crystal & symmetry & system & theory & remark & result \\
\hline
NaCo2Mo2O8(OCa)·Ca2O & Cm & - & ML-HSE06 & - & predicted energy gap 1.38 eV \\
MoN on GaP(001) & - & - & ML-r2SCAN & - & interfacial energy γ -2.08 J/m2 \\
Y4GeSb2Te & P2/m, monoclinic & - & ML-r²SCAN+rVV10 & - & G-modulus 41.8 GPa \\
Zr2Pd14Te7 & Fmm2, orthorhombic & - & ML-PBEsol & - & bulk elastic modulus 93 GPa \\
amorphous SiO2/HfO2 with a mixed-oxide dipole layer (75% Pb, 25% Y) & - & - & ML-r2SCAN & a learned potential made the glass; this method failed a lab check; the HfO2 is largely crystalline & shift in threshold voltage -0.797 V \\
MnP2S6 bilayer & - & - & ML-r²SCAN+rVV10 & this method failed a lab check & ideal work of separation 0.250 J/m2 \\
K3Y(PO4)2 & R-3m, rhombohedral & - & ML-HSE06 & - & high-frequency relative permittivity 2.59 \\
PtTe2/single-layer Bi2Te3 contact & - & - & ML-r²SCAN+rVV10 & - & work of separation without relaxation 0.28 J/m2 \\
a-Ge24Sb8Se53S15 & - & - & an ML model of a learned potential & - & dens. 3.90 g/cc \\
La2Ga17(02-21) surface & R-3m, rhombohedral & - & an ML model of the study of adsorption in HSE06+D4 (starting from r²SCAN's structures) & - & adsorption energy ΔE_Cl calculated with HSE06+D4 -1.51 eV \\
PbSi2O6 & C2/c & (10-1) surface & ML-r²SCAN+rVV10 & - & ionization energy 7.88 eV \\
ordered CdTe0.8S0.2 & Imm2, orthorhombic & C substituting for S (C_{S}), under the most favorable growth conditions for the defect & ML-r²SCAN+rVV10 with HSE06 band edges & further charges may be stable & formation energy (E_F = E_g/2) 4.18 eV \\
RbTaAs2O8 & P-1, triclinic & - & ML-HSE06 & - & predicted energy gap 5.11 eV \\
Ni16Cd8Ge7RuS32 & P-4, tetragonal & - & ML-r²SCANh & - & heat of formation -0.55 eV/atom \\
HfRh on GaN(000-1) & - & - & ML-r²SCAN with HSE06 band edges & this method failed a lab check & barrier height Φ_Bn 0.75 eV \\
Co82P12Ti6 metallic glass & - & - & ML-r2SCAN & a learned potential made the glass & dens. 8.16 g/cc \\